Machine-learning estimates, not calculations

P21/m ZrTe3(001)/Fm-3m ErAs(100)
functional: ML-r2SCAN+rVV10
work of separation: 0.63 J/m²